Values estimated by a neural network for possibly hypothetical materials (not calculations)

| formula | symmetry | method | remark | result |
|---|---|---|---|---|
| Ac10V9Te14Au12Se9 | Im-3m | ML-r²SCAN | - | incompressibility 67 GPa |
| junction between gallium arsenide and AlAs0.875Sb0.125 on a (001) AlP substrate | - | ML-HSE06 + SOC | this method failed a lab check | valence-band edge of GaAs above that of AlAs0.875Sb0.125 0.30 eV |